Surrogate-model predictions

compound & functional & remark & work of separation W$_{sep}$ [J/m2] \\
\hline
tetragonal Ba$_2$Nb$_5$O$_9$(001)/tetragonal RbN$_3$(001) junction & surrogate r2SCAN+rVV10 & this method failed a lab check: work of separation & 0.75 \\